Task: estimate the ML-r2SCAN result for strontium silver palladium fluoride (SrAg₇PdF₂₀) (space group R32).
Answer: formation energy -1.6 eV atom⁻¹

Task: estimate the ML-r2SCAN result for Sc₁₂NbSi₂As₃Se₆ (space group C2/m).
Answer: formation energy -1.5 eV atom⁻¹

Task: estimate the ML-r2SCAN result for magnesium zirconium oxide (MgZrO₃) (space group P6₃mc).
Answer: formation energy -3.3 eV atom⁻¹

Q: What does ML-r2SCAN give for PbHfGeO5 (space group P-1)?
A: The formation energy is -2.4 eV atom⁻¹.

Task: estimate the ML-r2SCAN+rVV10 result for Sr2Bi3 (space group Pnna).
Answer: formation energy -0.8 eV atom⁻¹

Q: What does ML-r2SCAN+rVV10 give for cesium neodymium selenide (CsNdSe₂) (space group Fm3̄m)?
A: The formation energy is -2.0 eV atom⁻¹.

Task: estimate the ML-r2SCAN+rVV10 result for Mg2Sc2Te5 (space group P-3m1).
Answer: formation energy -1.2 eV atom⁻¹

Task: estimate the ML-r2SCAN+D4 result for Sr₇H₁₂Cl₂ (space group P4₁32).
Answer: formation energy -1.0 eV atom⁻¹

Q: What does ML-r2SCAN+U give for copper magnesium nickel fluoride (CuMgNiF₆) (space group P3̄1c)?
A: The formation energy is -2.6 eV atom⁻¹.

Q: What does ML-r2SCAN give for As2Fe2ZrO5 (space group P21/m)?
A: The formation energy is -1.8 eV atom⁻¹.

Q: What does ML-r2SCANh give for manganese titanium tin oxide (MnTi₈Sn₁₅O₃₂) (space group Cm)?
A: The formation energy is -2.2 eV atom⁻¹.

Task: estimate the ML-r2SCAN+rVV10 result for C₉H₁₄Nb₂O₂Se₂ (space group P1̄).
Answer: formation energy -0.3 eV atom⁻¹

Task: estimate the ML-r2SCAN+rVV10 result for MnPd9Pt2 (space group P4/mmm).
Answer: formation energy -0.1 eV atom⁻¹

Q: What does ML-r2SCAN+U give for MnPb(SO4)2 (space group C2/m)?
A: The formation energy is -1.8 eV atom⁻¹.

Task: estimate the ML-r2SCAN result for the Mg-Ga-Mo compound Mg₄Ga₇Mo₄ (space group Fd3̄m).
Answer: formation energy -0.1 eV atom⁻¹

Q: What does ML-r2SCAN give for SrRh(BO₃)₂ (space group R3̄)?
A: The formation energy is -2.3 eV atom⁻¹.